Rough figures, taken from calculations and perturbed at random

## monoclinic HfO2, nearest-neighbor pair of substitutional La on the Hf sublattice and a F_O substitution
approximate HSE06 results
transition level below conduction band (0/-2): -0.34 eV